Estimates, from a fitted model

compound | ML-estimated highest zone-centre phonon frequency [cm⁻¹]
Co2PtCs2 = 340
MnSc2O4 = 653
K2Eu2O10Te3 = 741
La4SbIn3Br = 175
Ti4Gd3Ge4N6 = 614
CuS2Cl = 429
WSr3S5Br2 = 449
La1.25Y0.75MnNiO6Pb0.1 (P2_1/c, No. 14) = 659
Mg2As0.9P1.1O7 = 1212
NiIn2Se4 = 265
AgBiAs2S6 = 391
magnesium germanium arsenide (MgGeAs2) = 313
V1.41Fe0.59O4 = 897
K2Ni2Te (P-3m1) = 300
Rb2Ti0.2Mo0.8Cl6 (Fm-3m, No. 225) = 380
Se0.3Te0.7 (P3221) = 180
YbRu2Sb2 = 257
SbTl3Se3 = 204
Sn2KSbF10 = 620
FePMoO7 = 1222
KAgN1.8Se0.2 = 1365
Sr3Fe2Ag2F14 = 531
Ga3Al5O12 = 798
CuGdGe = 222